{"formula": "Sb(0001) on top of rutile-type TiO₂(110)", "xc": "ML-r2SCAN+rVV10", "equilibrium interface separation d_eq [Å]": 2.3}